The following values are all machine-learning estimates of the named functional's results, rather than calculations or measurements. Some random noise has been added.

ML-HSE total vacancy-dopant binding energy for a dopant-vacancy complex of composition SPV in diamond-cubic germanium (Fd-3m) (remark: all defects neutral): about 3.6 eV.
For a system consisting of phosphorus on the oxygen site paired with boron on the beryllium site in wurtzite BeO (P63mc, no. 186), the ML-HSE binding energy Eb (neutral defects, > 0 is attractive) is about 5.56 eV.
Within the ML-HSE approximation, the binding energy (positive if they attract) (between neutral defects) for a F substitutional on O next to Au at an interstitial site in cubic In₂O₃ takes the value 0.97 eV.
Modelling an added zinc atom on top of the layer with one sulfur atom in place of a host Se atom as its nearest neighbour in ML WSe₂ (remark: all defects neutral) with ML-HSE, one finds that the binding energy is 0.9 eV.
In ML-HSE, the binding energy E_b (> 0 is attractive) for neutral pair from neutral constituents associated with the (La_Al + Ta_Al) complex in AlN is 0.2 eV.
Going by ML-r²SCAN, the energy of segregation (dopant at the optimal interface site minus dopant in the semiconductor) for the W_i defect at the interface that SiGe(100) forms with Pd₃Pb (remark: an idealized interface) should be -1.89 eV.
Property: separation energy per unit area (after relaxation, impurity kept on the side that minimizes the energy); system: Zr-terminated ZrB₂(0001) covered first with 6.7e14 atoms/cm² of hydrogen and then with Sb(0001) (remark: not checked against measurements); ML-r²SCAN value: about 1.0 J/m2.
For an interface holding an amount of chlorine equivalent to 2/3 ML between Ag(001) and HfSi(111) (remark: this method has passed no lab check, and failed one on pairs that react), the ML-r2SCAN+rVV10 impurity-modified work of separation is 0.78 J/m2.
